According to ML-r²SCAN, Fe0.72Ti0.23Ga0.05 metallic glass (remark: a learned potential made the glass; the modulus is about 15% above a fully relaxed glass's) has a Young's modulus of 127 GPa.

According to ML-r2SCAN+rVV10, a-Zr0.9Ba0.1O1.9 (remark: a learned potential made the glass) has a Young's modulus of 121 GPa.

At the ML-r2SCAN+rVV10 level, a-Ti0.85Ga0.15O1.93 (remark: a learned potential made the glass) shows a Young's modulus of 122 GPa.

At the ML-r2SCAN+rVV10 level, amorphous Sb49Se20Te31 (remark: a learned potential made the glass) shows a Young's modulus of 21.9 GPa.

At the ML-r2SCAN+rVV10 level, a-Si–N (92 at.% Si and 8 at.% N, 2.432 g/cc) (remark: a learned potential made the glass) shows a Young's modulus of 126 GPa.

According to ML-r2SCAN+rVV10, amorphous aluminum silicon oxynitride (Si/(Al+Si) = 0.41, N/(N+O) = 0.58) (remark: a learned potential made the glass) has a Young's modulus of 198 GPa.

According to ML-r2SCAN+rVV10, a-Ta0.6Hf0.31Nb0.09O2.345 (remark: a learned potential made the glass) has a Young's modulus of 102 GPa.

At the ML-r2SCAN+rVV10 level, a-In0.52Al0.48O1.5 (remark: a learned potential made the glass) shows a Young's modulus of 123 GPa.

At the ML-r²SCAN level, Zr0.34Ta0.29Mg0.2Co0.17 metallic glass (remark: a learned potential made the glass; the modulus is about 15% above a fully relaxed glass's) shows a Young's modulus of 81 GPa.

According to ML-r²SCAN, a-Fe0.59B0.12P0.29 (remark: a learned potential made the glass; the modulus is about 15% above a fully relaxed glass's) has a Young's modulus of 159 GPa.

At the ML-r2SCAN+rVV10 level, amorphous Ta82Al18 oxide (remark: a learned potential made the glass) shows a Young's modulus of 93 GPa.

According to ML-r2SCAN+rVV10, a-Ge0.27As0.26Se0.47 (remark: a learned potential made the glass) has a Young's modulus of 22.0 GPa.

According to ML-r2SCAN+rVV10, a-Ga0.58Si0.32Ge0.1O1.71 (remark: a learned potential made the glass) has a Young's modulus of 79 GPa.

At the ML-r2SCAN+rVV10 level, amorphous Sc58Si22P20 oxide (remark: a learned potential made the glass) shows a Young's modulus of 92 GPa.

According to ML-r2SCAN+rVV10, a-W0.64Nb0.36O2.82 (remark: a learned potential made the glass) has a Young's modulus of 40.9 GPa.

According to ML-r2SCAN+rVV10, a-Zn0.42N0.11H0.47 (2.175 g/cc) (remark: a learned potential made the glass) has a Young's modulus of 97 GPa.

According to ML-r2SCAN+rVV10, a-Ta0.5B0.31N0.19 (2.550 g/cc) (remark: a learned potential made the glass) has a Young's modulus of 323 GPa.

According to ML-r2SCAN+rVV10, a-Ni0.29C0.71 (2.308 g/cc) (remark: a learned potential made the glass) has a Young's modulus of 219 GPa.

According to ML-r2SCAN+rVV10, amorphous Ta37Al35Hf28 oxide (remark: a learned potential made the glass) has a Young's modulus of 123 GPa.

At the ML-r2SCAN+rVV10 level, amorphous Ba64Al19Fe17 oxide (remark: a learned potential made the glass) shows a Young's modulus of 48.3 GPa.

According to ML-r2SCAN+rVV10, amorphous Si46N36Sr18 oxide (remark: a learned potential made the glass) has a Young's modulus of 52.5 GPa.

According to ML-r2SCAN+rVV10, a-Pt0.06Ge0.63C0.17H0.14 (2.044 g/cc) (remark: a learned potential made the glass) has a Young's modulus of 88 GPa.

At the ML-r2SCAN+rVV10 level, amorphous Si51Te38Nb11 oxide (remark: a learned potential made the glass) shows a Young's modulus of 56 GPa.

At the ML-r²SCAN level, amorphous Ni50Cu22B26Al2 (remark: a learned potential made the glass; the modulus is about 15% above a fully relaxed glass's) shows a Young's modulus of 133 GPa.